Task: estimate the ML-HSE06 hybrid DFT result for Rb2Ba6CuTa3Nb6O30 [P2/m].
Answer: estimated band gap 1.73 eV